Machine-learning estimates for known or invented materials (not calculations).

According to ML-DFT-r2SCAN, Mg<sub>3</sub>Hf<sub>3</sub>W<sub>2</sub>Au<sub>4</sub> (P4mm) has a shear modulus of 53 GPa. According to ML-r2SCAN+rVV10, tantalum(110)/iron platinum (100) (remark: this method failed a lab check) has a work of separation of 5.38 J/m². According to ML-DFT-r2SCAN, a (01-12)-oriented Cr<sub>2</sub>(CS<sub>2</sub>)<sub>3</sub> surface (R-3c) has an ionization energy of 5.99 eV. According to ML-DFT-HSE06, a (110)-oriented Ag<sub>3</sub>PSe<sub>4</sub> surface (Pmn2<sub>1</sub>) (from the bulk band edges) has an ionization energy of 5.62 eV. At the ML-DFT-r2SCAN level, largely disordered Mo3La on amorphous HfO2 (remark: a learned potential made the glass) shows a unrelaxed work of separation of 3.35 J/m². At the ML-DFT-r2SCAN level, Mg10Zr9Sc6Co4Sn6 (P1) shows a bulk modulus of 77 GPa. At the ML-DFT-r2SCAN level, Rh<sub>2</sub>AgGa<sub>3</sub> (Cm) shows a shear modulus of 46.0 GPa. According to ML-r2SCAN+rVV10, Be<sub>4</sub>PoO<sub>3</sub> (P6) has a shear modulus of 84 GPa. According to ML-DFT-r2SCAN, Hf<sub>5</sub>(VO<sub>4</sub>)<sub>4</sub> (P-1) has an energy of formation of -3.31 eV/atom. According to ML-r2SCAN+rVV10 with HSE06 band edges, titanium disilicide (010) [Cmcm] on top of HgCdO<sub>2</sub>(010) (remark: this method failed a lab check) has an electron barrier of -0.08 eV. According to ML-r2SCAN+rVV10, two-layer OsOI<sub>2</sub> (remark: this method failed a lab check) has a work of separation of 0.296 J/m². At the ML-DFT-HSE06 level, Bi2Si2O7 (Fd-3m) (remark: without LO-TO splitting) shows a top optical phonon of 797 cm-1. At the ML-DFT-r2SCAN level, AgTiVO<sub>5</sub> (Pna2<sub>1</sub>) shows a predicted band gap of 1.96 eV. At the ML-r2SCAN+rVV10 level, amorphous Nb<sub>0.66</sub>Ti<sub>0.21</sub>Zr<sub>0.13</sub>O<sub>2.33</sub> (remark: a learned potential made the glass) shows a density of 4.41 g/cm³. According to ML-DFT-r2SCAN, a neutral O vacancy in Y2Zn4RuO4S5 (P-4m2) (O-rich) has a defect formation energy of 5.07 eV. According to ML-DFT-r2SCAN, Mg<sub>5</sub>CdS<sub>6</sub> (Cmce) has an energy of formation of -1.50 eV/atom. According to ML-r2SCAN+rVV10, amorphous Se<sub>0.92</sub>In<sub>0.08</sub> (remark: a learned potential made the glass) has a density of 4.47 g/cm³. At the ML-DFT-r2SCAN level, amorphous B<sub>0.66</sub>Zn<sub>0.19</sub>Al<sub>0.15</sub>O<sub>1.41</sub> (remark: a learned potential made the glass) shows a static dielectric constant of 5.72. According to ML-DFT-r2SCAN, the a-SiO<sub>2</sub>/a-HfO<sub>2</sub> interface with Ag–Sr oxide interlayer (cation ratio 50:50) (remark: a learned potential made the glass; this method failed a lab check; the HfO2 is largely crystalline) has a threshold shift of -1.169 V. At the ML model of the study of a defect (r2SCAN+rVV10, against HSE06's band edges) level, a H interstitial defect in CsK<sub>2</sub>Au<sub>3</sub>Sb<sub>2</sub> (R-3m) (remark: further charges may be stable) shows a defect's formation energy in mid-gap, under the growth that favours it of 1.47 eV. According to ML-r2SCAN+rVV10, the calcium oxide (001)–platinum(001) interface (remark: this method failed a lab check) has a work of separation of 1.32 J/m². At the ML-DFT-HSE06 level, a (001)-oriented ZnP<sub>4</sub> surface (P2<sub>1</sub>/c) (from the bulk band edges) shows an ionization energy of 4.75 eV. At the ML-DFT-r2SCAN level, TaIr on In2AsP(001) shows an interface energy of 0.97 J/m². According to ML-r2SCAN+rVV10, the magnesium fluoride (100)–copper(111) interface (remark: this method failed a lab check) has a work of separation of 0.34 J/m². At the ML-DFT-r2SCAN level, Rh<sub>4</sub>Co<sub>3</sub>Bi (Fmm2) shows a plasma frequency of 3.59 eV. According to ML-DFT-r2SCAN, gallium arsenide (110) covered by WIr has an interface energy of 1.31 J/m². At the ML-r2SCAN+rVV10 with HSE06 band edges level, the lanthanum gallate (100)–platinum(001) interface shows an electron barrier of 2.70 eV. At the ML-r2SCAN+rVV10 with HSE06 band edges level, a Ni dopant on a Cu site in YCuTe<sub>2</sub> (P3m1) (optimal growth conditions for forming the defect) (remark: further charges may be stable) shows a formation energy with Fermi level in mid gap of 0.58 eV. At the ML-DFT-r2SCAN level, MgFe<sub>4</sub>Au (F-43m) shows a shear modulus of 57 GPa. According to ML-r2SCAN and r2SCAN+rVV10, KLaS<sub>2</sub> (P6<sub>3</sub>/mmc) has an electronic permittivity of 4.41. According to ML-r2SCAN+rVV10, amorphous Te<sub>0.47</sub>Ge<sub>0.34</sub>S<sub>0.19</sub> (remark: a learned potential made the glass) has a formation energy of -0.03 eV/atom. According to ML-r2SCAN with HSE06 band edges, a N dopant on an O site in pyrochlore Lu<sub>2</sub>Sn<sub>2</sub>O<sub>7</sub> (remark: further charges may be stable) has a transition level above valence band (0/-1) of 1.94 eV.